Machine-learning estimates, not calculations

## Pnma NiGe(001) on I4/mmm Gd2BiO2(101)
ML-estimated r²SCAN+rVV10 results
work of separation: 1.09 J/m²

## P63/mmc Ti2AlC(0001) on Cc Cu2GeSe3(010)
ML-estimated r²SCAN+rVV10 results
remark: this method failed a lab check: work of separation
work of separation: 3.45 J/m²

## cubic zinc sulfide (110) grown on ZnPtF₆(01-12)
ML-estimated r²SCAN+rVV10 results
work of separation: 0.57 J/m²

## chromium dioxide (110) grown on thorium mononitride (111)
ML-estimated r²SCAN+rVV10 results
work of separation: 4.43 J/m²

## barium oxide (100) grown on lead iodide (0001) [4H polytype]
ML-estimated r²SCAN+rVV10 results
work of separation: 0.24 J/m²

## Cmcm Hf3AlN(001) on Fd-3m YNi2(111)
ML-estimated r²SCAN+rVV10 results
work of separation: 3.09 J/m²

## uranium trioxide (100) grown on silver aluminum sulfide (101)
ML-estimated r²SCAN+rVV10 results
work of separation: 0.97 J/m²

## iridium(110) grown on strontium dialuminate (001)
ML-estimated r²SCAN+rVV10 results
remark: this method failed a lab check: work of separation
work of separation: 2.21 J/m²